These calculated values have been blurred a little, so none is exact

Compound  Case  Theory  Double acceptor level (−1/−2) above E$_{v}$ [eV]
ferroelectric orthorhombic HfO$_{2}$  complex of a Sr dopant on a Hf site and a Ta dopant on a Hf site (SrHf–TaHf)  approximate DFT-HSE06  4.96